Estimates, from a fitted model

Columns: ML-estimated energy gap [electron-volts]; ML-estimated compression modulus [GPa]; ML-estimated static dielectric constant; ML-estimated highest optical phonon frequency [wavenumbers]
Cu2Zn0.8Mg0.2GeS4 is 2.17, 80, 9.3, 408
Tl2Sn6S6 is 1.32, 24, 42.3, 286
TbMg0.05Zn0.95SbO is 1.05, 78, 25.2, 423
CsLaTi2S6 is 1.06, 35, 53, 441
LuAl(FeO3)2 [P6_3cm, No. 185] is 1.94, 180, 15.9, 769
Er0.18Y0.27Ag0.65I2 is 2.85, 16, 8.1, 175
Sr2.82Ba0.18Bi1.06Br0.97O0.05 is 0.53, 30, 15.2, 187
Nb2Tl3.9Ag0.1S11 is 1.70, 23, 16.5, 475